Fe3Tc (I4/mmm) was studied in ML-r²SCAN, where its elastic constant (C66) equals 102.7 GPa. ordered LaNi2Ga1.5Al0.5 (P-4m2) was studied in ML-r²SCAN, where its rms Fermi velocity equals 3.83 ×10⁵ m/s.